Crystal; Symmetry; Functional; Bulk modulus K [GPa]
Ir5Mn4Mg; P4/mmm; ML-DFT-r2SCAN; 204
Hg3TiS2F6; P-3m1; ML-r2SCAN+U; 35
Al13Zr5Si2; I4/m; ML-DFT-r2SCAN; 113
NbZr23N12; Pmm2; ML-DFT-r2SCAN; 177
InAgGe2As4; I-4; ML-DFT-r2SCAN; 63
W4GeAl7; P4mm; ML-DFT-r2SCAN; 180
AuPdCa2; P21/m; ML-DFT-r2SCAN; 54
Cu3AlLa4O13F; Cmcm; ML-r2SCAN+U; 148
Y3Ca2B3Te8; R-3m; ML-DFT-r2SCAN; 29
CaTi2S4; C2/m; ML-DFT-PBEsol; 67
Cd3ZnTi4O12; P-1; ML-r2SCAN+U+rVV10; 184
Na7NbF12; P422; ML-r2SCAN+U; 43
Ni2BiBP2O10; P21/m; ML-r2SCAN+U; 121
RhRuKO4; Pmc21; ML-r2SCAN+U; 99
SnRhNiTe; P21/m; ML-DFT-r2SCAN; 122
IrAlO4; P-4m2; ML-DFT-r2SCAN; 251
Sn2LiP3; Cc; ML-r2SCAN+rVV10; 51
La4Zn5N10; P2/m; ML-DFT-r2SCAN; 118
Na5Li9Gd2O10; P-4m2; ML-DFT-r2SCAN; 84
Al4In8B3Pd2Pt; I41/amd; ML-DFT-r2SCAN; 96
HfSi17N24; P-62m; ML-DFT-r2SCAN; 238
bismuthyl fluoride; Pbca; ML-r2SCAN+rVV10; 66
Zr2Li3BC13; P4/mmm; ML-r2SCAN+rVV10; 139
Ni5SiAs; Pmc21; ML-DFT-r2SCAN; 199
AuNi3Ge6; R-3m; ML-DFT-r2SCAN; 121
Bi8La6Rb3Se18; P1; ML-r2SCAN+rVV10; 36
AuPd8CoSc; C2/m; ML-DFT-r2SCAN; 170
KRe3Br10; C2/m; ML-r2SCAN+rVV10; 15
Mo3W3K4O20; P21; ML-r2SCAN+U; 37
RuZrU4; P4/mmm; ML-DFT-r2SCAN; 121
InMn2MgY4La4; Pmma; ML-DFT-r2SCAN; 40
CdCaCs2P2; P-4m2; ML-DFT-r2SCAN; 26